All values below are estimates from a machine-learned model of what the named method would give, not calculations or measurements. Some random noise has been added.

The best-site segregation energy (interface minus semiconductor interior) obtained with estimated r2SCAN for the Zr2Si (relaxed from COD 2310931)/Ge(001) heterointerface hosting one As atom in place of a host Ge atom (remark: an idealized interface) is -1.3 eV.
Question: For Al occupying one Si site at an interface site in the LaIr2/Si(110) stack (remark: an idealized interface), what is the interfacial segregation energy (energy at the preferred interface site, taking the semiconductor interior as zero) in estimated r2SCAN? Answer: about -1.24 eV.
Here the segregation energy (final minus initial energy as the dopant leaves the semiconductor interior for the best interface site) for substitutional P on the Si site at the junction of Rh3Se8 and Si(001) (remark: an idealized interface) is given by estimated r2SCAN as about -0.8 eV.
Our estimated r2SCAN estimate of the interface segregation energy (referenced to the dopant inside the semiconductor, negative if the best interface site attracts it) for the Fe_i defect at the plane of contact between PdCu3 and Si(111) (remark: an idealized interface) is -1.6 eV.
Note that the estimated r2SCAN minimum segregation energy (interface minus semiconductor interior, at the most favourable site) for the LaGe/Si(001) interface with an extra F atom between lattice sites (remark: an idealized interface) is -3.9 eV.
For the interface segregation energy (referenced to the dopant inside the semiconductor, negative if the best interface site attracts it) of the Ta interstitial where ZrSi2 (C49) meets SiGe(110) (remark: an idealized interface), estimated r2SCAN yields -1.9 eV.
Note on vanadium at an interstitial site where La3Sn7 (relaxed from COD 1563210) meets SiGe(001) (remark: an idealized interface): bulk-to-interface segregation energy with estimated r2SCAN is about -1.0 eV.
Estimated r2SCAN puts the segregation energy (best interface site versus semiconductor bulk, negative values favour pile-up) for the Ta interstitial at the interface between MgY and SiGe(001) (remark: an idealized interface) at about -1.0 eV.
If estimated r2SCAN is used for an interface between amorphous SnO2 and Si(001) containing interstitial Co (remark: an idealized interface; a learned potential made the glass), the resulting segregation energy per dopant atom is -0.5 eV.
Estimated r2SCAN interfacial segregation energy for Sn occupying one Si site at the interface between amorphous Hf2La2O7 and Si(001) (remark: an idealized interface; a learned potential made the glass): -0.2 eV.
According to estimated r2SCAN, the minimum segregation energy (interface minus semiconductor interior, at the most favourable site) for Ta on Si(110) with Co at an interstitial site at the interface (remark: an idealized interface) equals -2.4 eV.
Property: segregation energy (energy change on moving the dopant from inside the semiconductor to its most stable interface site); system: an interstitial Cl atom at the interface of Si(111) with an overlayer of NbO (remark: an idealized interface); estimated r2SCAN value: -3.68 eV.
As for the Ti3Au (relaxed from COD 1510314)/Si(001) heterointerface hosting a single vanadium interstitial (remark: an idealized interface), the dopant segregation energy with estimated r2SCAN comes out at -2.4 eV.
At the estimated r2SCAN level, the interfacial segregation energy (energy at the preferred interface site, taking the semiconductor interior as zero) for one Pt atom in an interstitial position located at the Ge(001)/Yb3Ge5 boundary (remark: an idealized interface) is -3.31 eV.
